Learned estimates of DFT results for possibly hypothetical materials.

Calculations on the amorphous SiO₂/HfO₂ interface modified by an oxide layer of 50 at.% Ta and 50 at.% Tc on a cation basis with ML-r²SCAN (remark: a learned potential made the glass; this method failed a lab check; the HfO2 is largely crystalline) yield a shift in threshold voltage of -0.252 V.

With ML-r²SCAN, we obtain for the amorphous SiO₂/HfO₂ interface modified by an oxide layer of 75 at.% Ag and 25 at.% Zr on a cation basis (remark: a learned potential made the glass; this method failed a lab check; the HfO2 is largely crystalline) a shift in threshold voltage of -0.843 V.

With ML-r²SCAN, we obtain for the amorphous SiO₂/HfO₂ interface modified by an oxide layer of 50 at.% B and 50 at.% Ta on a cation basis (remark: a learned potential made the glass; this method failed a lab check; the HfO2 is largely crystalline) a shift in threshold voltage of -0.218 V.

Calculations on the amorphous SiO₂/HfO₂ interface modified by an oxide layer of 50 at.% Nb and 50 at.% P on a cation basis with ML-r²SCAN (remark: a learned potential made the glass; this method failed a lab check; the HfO2 is largely crystalline) yield a shift in threshold voltage of -0.383 V.

Calculations on amorphous SiO2/HfO2 with an oxide layer of 75% Na and 25% Ti with ML-r²SCAN (remark: a learned potential made the glass; this method failed a lab check; the HfO2 is largely crystalline) yield a shift in threshold voltage of -1.326 V.

With ML-r²SCAN, we obtain for the amorphous SiO₂/HfO₂ interface modified by an oxide layer of 75 at.% Ba and 25 at.% Nd on a cation basis (remark: a learned potential made the glass; this method failed a lab check; the HfO2 is largely crystalline) a shift in threshold voltage of -1.200 V.

Calculations on the amorphous SiO₂/HfO₂ interface modified by an oxide layer of 50 at.% Li and 50 at.% Sr on a cation basis with ML-r²SCAN (remark: a learned potential made the glass; this method failed a lab check; the HfO2 is largely crystalline) yield a shift in threshold voltage of -1.048 V.

With ML-r²SCAN, we obtain for amorphous SiO2/HfO2 with an oxide layer of 50% Ti and 50% Y (remark: a learned potential made the glass; this method failed a lab check; the HfO2 is largely crystalline) a shift in threshold voltage of -0.182 V.

Calculations on the amorphous SiO₂/HfO₂ interface modified by an oxide layer of 75 at.% Pm and 25 at.% Pb on a cation basis with ML-r²SCAN (remark: a learned potential made the glass; this method failed a lab check; the HfO2 is largely crystalline) yield a shift in threshold voltage of -0.669 V.

Calculations on the amorphous SiO₂/HfO₂ interface modified by an oxide layer of 50 at.% Be and 50 at.% Ga on a cation basis with ML-r²SCAN (remark: a learned potential made the glass; this method failed a lab check; the HfO2 is largely crystalline) yield a shift in threshold voltage of 0.127 V.

Calculations on the amorphous SiO₂/HfO₂ interface modified by an oxide layer of 75 at.% Po and 25 at.% Ti on a cation basis with ML-r²SCAN (remark: a learned potential made the glass; this method failed a lab check; the HfO2 is largely crystalline) yield a shift in threshold voltage of -0.826 V.

With ML-r²SCAN, we obtain for amorphous SiO2/HfO2 with an oxide layer of Po, at 3.6×10¹⁴ cations/cm² (remark: a learned potential made the glass; this method failed a lab check; the HfO2 is largely crystalline) a shift in threshold voltage of -0.844 V.